A fitted model's guesses for materials that may not exist.

ML-r2SCAN+U gives HgTiO3 (C2/m) an electron density of states mass of 1.22 m_e.
ML-DFT (r2SCAN) gives Zn35CrS36 (P3m1) a magnetic moment of 0.066 μB per atom.
ML-r2SCAN+rVV10 shifted to the HSE06 gap gives NaAcSe2 (R-3m) a refractive index at 589 nm of 2.42.
ML-DD-RSH-CAM gives a K_Mg center in K2MgGeTe4 (I-42m) (remark: further charges may be stable) a transition level below conduction band (0/-1) of 1.24 eV.
ML-r2SCAN+rVV10 predicts that VMo2O8 (C2/m) has a cohesive energy of 5.83 eV/atom.
ML-DFT (r2SCAN) predicts that KTlPbO2 (C2/m) has a hole polaron binding of 111 meV.
ML-DFT (r2SCAN) gives Cs2BeNb10O27 (P2/c) an electron mass (along c) of 1.34 m_e.
ML-DFT (r2SCAN) predicts that Mg4InSn (C2/m) has a permittivity at 633 nm (ε1) of -21.6.
ML-r2SCAN shifted to the HSE06 gap gives NaHfO(AsO4) (C2/c) a birefringence at 589 nm of 0.109.
ML-r2SCAN shifted to the HSE06 gap predicts that CsRb2LuP4PbO15 (C2/c) has a refractive index at 589 nm of 1.66.
ML-r2SCAN+U gives BaPFeCl7 (Cc) a predicted gap slope with log volume of 0.40 eV.
ML-DFT (r2SCAN) gives NiPd3 (Pmmn) an interband ε2 (0.5 eV) of 91.
ML-DFT (r2SCAN) gives La2ScHfAs4 (P2/m) a daylight through a 10 nm film of 35.2 %.
ML-DFT (r2SCAN) gives La3Mg18ScZn6Cu8 (P2/m) a lowest plasmon of 11.6 eV.
ML-DFT (r2SCAN) gives Ta6Cu6Mo3P3Ir4 (Pmm2) a sunlight absorbed by an opaque piece of 43.8 %.
ML-DFT (r2SCAN) predicts that HfMn6Ag (Pnma) has a transverse sound speed of 2.64 km/s.
ML-DFT (r2SCAN) gives Sr5Pt2Ni (I4/mcm) a hydrostatic bulk modulus of 34 GPa.
ML-DFT (r2SCAN) gives CaYGaGeO6 (I41/a) a magnetic moment of 0.000 μB per atom.
ML-r2SCAN+U predicts that NaFe(SO4)2 (R3) has a vibrational free energy (1000 K) of -173 meV/atom.
ML-r2SCAN+rVV10 predicts that the interface between Ag(001) and Ga2O3(100) (β-gallia type) (remark: this method failed a lab check) has a work of adhesion (at most twice the metal's surface energy) of 0.71 J/m².
ML-DFT (r2SCAN) predicts that La2Au5Al8Zn2 (Cmmm) has a colour CIELAB (L*) of 72.6.
ML-r2SCAN+rVV10 predicts that Bi2LiZrS5 (Cmc2_1) has a density of 5.47 g/cm³.
ML-r2SCAN+rVV10 gives Ta2B(101)/Ta2GaC(0001) a contact potential of -1.30 eV.
ML-DFT (r2SCAN) predicts that YPt3Sn (I4mm) has an elastic constant (C11) of 183 GPa.